# A fitted model's guesses (not simulated directly)

With ML-r2SCAN, we obtain for Hg2CdTe2S (space group P-3) an estimated energy band gap of 0.16 eV.
With ML-r2SCAN+rVV10 with HSE06 band edges, we obtain for 1L-MoSi2N4 on a HfTe2 electrode (remark: this method failed a lab check) a barrier height Φ_Bn of 1.24 eV.
With an ML model of the study of a defect (r2SCAN, against HSE06's band edges), we obtain for a Ga interstitial defect in Ag2HgSiSe4 (space group Pmn2_1) (remark: further charges may be stable) a ΔE_f of the defect at midgap under optimal growth conditions for its formation of 1.55 eV.
With ML-r2SCAN, we obtain for SrZn2Ge2(001) surface (space group P4/nmm) a workfunction of 3.69 eV.
Calculations on CsRbCd2Cl6(010) surface (space group Pmn2_1) with ML-r2SCAN+rVV10 yield a surface energy per unit area of 0.34 J/m².
Calculations on Pd and Te on each other's sites in Pd3Te2 (space group Cmcm) (charge: 0) with ML-r2SCAN yield an E_f (close antisite pair) of 2.12 eV.
With ML-r2SCAN+rVV10, we obtain for a dilute solid solution of aluminum in barium metal (space group R-3m) an enthalpy of solution from the pure element of 0.13 eV.
With ML-HSE06, we obtain for amorphous Ge8Se92 (remark: a learned potential made the glass) an estimated E_g (without band tails) of 2.28 eV.
With ML-HSE06, we obtain for zinc metatitanate(101) surface (space group Pnma) (from the bulk band edges) an ionization energy of 7.72 eV.
Calculations on Tl2ZnB2O5 (space group P-1) with ML-r2SCAN yield a clamped-ion dielectric permittivity ε(∞) of 3.79.
With ML-r2SCAN, we obtain for a neutral Ge vacancy in Ca3Ac4Ni6Ge8 (space group P-3m1) (germanium chemical potential at its upper limit) a formation enthalpy of 2.12 eV.
Calculations on a neutral Cr vacancy in LiTi3Cr3Ag2S12 (space group P2/m) (chromium chemical potential at its upper limit) with ML-r2SCAN yield a formation enthalpy of 4.50 eV.
With ML-r2SCAN, we obtain for the (001) surface of RuZn13 (space group C2/m) a surface energy per unit area of 1.08 J/m².
Calculations on Na3LiHf2Se6(001) surface (space group C2/m) with ML-r2SCAN yield a surface energy per unit area of 0.42 J/m².
Calculations on Sr23BaSn4O32 (space group Cmmm) with ML-r2SCANh yield an estimated energy band gap of 3.83 eV.
With ML-r2SCAN, we obtain for amorphous As58In42 oxynitride with 20% N (remark: a learned potential made the glass) a ΔE_form of -1.71 eV/atom.